Learned estimates of DFT results (not simulated directly):

We ran ML-r2SCAN on GaCoPt₄Rh in #12 and found that its formation energy is -0.27 eV/atom.

We ran ML-r2SCAN on Y₄Mn₂Nb₃CoSi₆ in #36 and found that its shear modulus is 80 GPa.